Approximate values from a learned model (not first-principles results):

Cs2Ti6O6N3 in P21/c, (011) surface
functional: ML-r2SCAN meta-GGA
adsorption energy of OH by r2SCAN: -1.90 eV

β-(Al0.375Ga0.625)2O3/β-Al1.5In0.25Ga0.25O3 heterojunction, pseudomorphic on β-Al0.5In0.25Ga1.25O3(−201)
functional: an ML model of a dielectric-dependent hybrid + spin-orbit coupling
remark: this method failed a lab check
electron barrier from the first layer into the second: 0.45 eV

ordered InGaGe0.5Si0.5As2(100) surface in Imm2, No. 44
functional: ML-r²SCAN+rVV10
surface energy: 0.87 J/m²

a-Si0.52Mg0.48OxNy (N/(N+O) = 0.1)
functional: an ML model of a learned potential
density: 2.67 g/cm³